Approximate values from a learned model for possibly hypothetical materials (not first-principles results)

[ML-r2SCAN+rVV10] P(010) (Cmce)/SrTiO3(110) (Pm-3m) (remark: this method failed a lab check): work of separation W_sep = 0.33 J/m²
[ML-r2SCAN+rVV10] Ca2ZnN2(001) (I4/mmm)/HfO2(101) (P4_2/nmc) (remark: this method failed a lab check): work of separation W_sep = 1.05 J/m²
[ML-r2SCAN+rVV10] NbN(10-10) (P-6m2)/BaSrTi2O6(100) (I4mm) [perovskite (110)] (remark: this method failed a lab check): work of separation W_sep = 1.05 J/m²
[ML-r2SCAN+rVV10] Li(110) (Im-3m)/Ag3PS4(100) (Pmn2_1) (remark: this method failed a lab check): work of separation W_sep = 1.87 J/m²
[ML-r2SCAN+rVV10] MoS2(0001) (P6_3/mmc)/TaN(100) (Fm-3m) (remark: this method failed a lab check): work of separation W_sep = 1.02 J/m²
[ML-r2SCAN+rVV10] Ho(10-10) (P6_3/mmc)/FeNi(001) (P4/mmm) (remark: this method failed a lab check): work of separation W_sep = 3.69 J/m²
[ML-r2SCAN+rVV10] Cu(111) (Fm-3m)/Ba2OTe(001) (P4/nmm) (remark: this method failed a lab check): work of separation W_sep = 0.82 J/m²
[ML-r2SCAN+rVV10] NbRh3(100) (Pm-3m)/MnPS3(001) (C2/m) (remark: this method failed a lab check): work of separation W_sep = 2.37 J/m²
[ML-r2SCAN+rVV10] YAlO3(001) (Pnma)/CdS(10-10) (P6_3mc) (remark: this method failed a lab check): work of separation W_sep = 0.78 J/m²
[ML-r2SCAN+rVV10] Rb3AuO(100) (Pm-3m)/SiGe(110) (F-43m) (remark: this method failed a lab check): work of separation W_sep = 1.28 J/m²
[ML-r2SCAN+rVV10] Pnma PdGe(111) on I4/m Nb5Se4(110) (remark: this method failed a lab check): work of separation W_sep = 1.37 J/m²
[ML-r2SCAN+rVV10] Fm-3m NaCl(110) on Fm-3m SrF2(111), fit 3 (remark: this method failed a lab check): work of separation W_sep = 0.42 J/m²
[ML-r2SCAN+rVV10] Fm-3m CsF(100) on R-3m TlBiS2(0001) (remark: this method failed a lab check): work of separation W_sep = 0.23 J/m²
[ML-r2SCAN+rVV10] Co(0001) (P6_3/mmc)/Zr2Se(110) (Pnnm), fit 2 (remark: this method failed a lab check): work of separation W_sep = 3.39 J/m²
[ML-r2SCAN+rVV10] F-43m ZnS(110) on P63mc CdS(0001)A (remark: this method failed a lab check): work of separation W_sep = 0.51 J/m²
[ML-r2SCAN+rVV10] R-3m Ca2AsI(0001) on R-3m CdCl2(0001) (remark: this method failed a lab check): work of separation W_sep = 0.12 J/m²